Estimates, from a fitted model

# ML-estimated band gap [electron volts]; ML-estimated linear thermal expansion coefficient [10⁻⁶ K⁻¹]
MgGdAlTe4 (I-4, no. 82) | 1.70 12.1
Zn0.98Ga0.02P0.05Se0.95 | 2.51 8.0
ZnGa1.9Sb0.1Se2S2 | 2.81 8.8
Rb2SnBr3I3 | 1.62 39.1
Ca4V2(Mo2O7)3 | 1.40 10.7
PbCuSeF (P4/nmm, no. 129) | 1.58 19.3
Ba0.8Be0.2Te | 2.51 16.5
KErCdS3 | 3.23 15.7